Zr(0001)/Ga2O3(0001) (corundum structure) stack by ML-r²SCAN+rVV10 with HSE06 band edges => φ_Bn 0.46 eV
Al3Sc(111) on La2O3(0001) (A-type sesquioxide structure) by ML-r²SCAN+rVV10 with HSE06 band edges => φ_Bn 1.48 eV